# ML estimates

We ran ML-r2SCAN on the HfO2/Hf3Co interface (remark: a learned potential made the glass; this method failed a lab check) and found that its eWF is 3.5 eV.